crystal & symmetry & method & bulk over shear modulus \\
\hline
Pt3TeO8 & P63mc & ML-DFT-r2SCAN & 2.39 \\
Ta8FeMo7S18 & P-6m2 & ML-DFT-r2SCAN & 1.64 \\
CoFeThGeC & Cmc2$_{1}$ & ML-DFT-r2SCAN & 1.99 \\
La10Y2MgSc5 & I213 & ML-DFT-r2SCAN & 1.78 \\
Ge6Si5 & P21/m & ML-DFT-r2SCAN & 1.32 \\
Hf2Zn4Ga4PdAu2 & C2 & ML-DFT-r2SCAN & 2.54 \\
Pd$_{2}$Ga$_{21}$Al$_{33}$Ti$_{14}$ & Cm & ML-DFT-r2SCAN & 1.57 \\
Bi$_{3}$Te$_{2}$Ca$_{2}$ & C2/m & ML-r²SCAN+rVV10 & 2.87 \\